Machine-learning estimates for real and hypothetical materials (not calculations)

ML-r²SCAN run on Y on top of amorphous ZrO2, with 7 O/nm² at the interface (remark: a learned potential made the glass) finished: work of separation W_sep without relaxation = 4.47 J/m²